According to ML-r2SCAN+rVV10, NbIr(101) on top of TiAl(110), fit 2 (remark: this method failed a lab check) has a work of separation W_sep of 4.2 J/m^2.
At the ML-r2SCAN+rVV10 level, BPO4(100) on top of Sr2Ge(001) (remark: this method failed a lab check) shows a work of separation W_sep of 1.0 J/m^2.
At the ML-r2SCAN+rVV10 level, ferroelectric orthorhombic HfO2(100) on top of CdSnAs2(101) (remark: this method failed a lab check) shows a work of separation W_sep of 0.6 J/m^2.
At the ML-r2SCAN+rVV10 level, I4/m Nb5Se4(110) on P4/nmm ZrSiS(001) (remark: this method failed a lab check) shows a work of separation W_sep of 0.7 J/m^2.
According to ML-r2SCAN+rVV10, NaCl(100) on top of LaPt2(111) (remark: this method failed a lab check) has a work of separation W_sep of 0.7 J/m^2.
At the ML-r2SCAN+rVV10 level, tetragonal YSi2(001) on top of Y2Si2O7(110) (remark: this method failed a lab check) shows a work of separation W_sep of 0.8 J/m^2.
According to ML-r2SCAN+rVV10, In(101) on top of As2Se3(001) [C2/m] (remark: this method failed a lab check) has a work of separation W_sep of 0.5 J/m^2.
According to ML-r2SCAN+rVV10, I4/mcm Hf2Si(001) on Cmcm BaPd(010) (remark: this method failed a lab check) has a work of separation W_sep of 1.8 J/m^2.
At the ML-r2SCAN+rVV10 level, Fm-3m Rh(111) on Pna21 ZnGeN2(010) (remark: this method failed a lab check) shows a work of separation W_sep of 2.7 J/m^2.
According to ML-r2SCAN+rVV10, TbMg(110) on top of BeS(110) (remark: this method failed a lab check) has a work of separation W_sep of 1.4 J/m^2.
According to ML-r2SCAN+rVV10, LaMg3(100) on top of SiO2(100) [I-42d] (remark: this method failed a lab check) has a work of separation W_sep of 2.6 J/m^2.
According to ML-r2SCAN+rVV10, Fm-3m ErAs(100) on P63/mmc InGaO3(10-12) (remark: this method failed a lab check) has a work of separation W_sep of 1.6 J/m^2.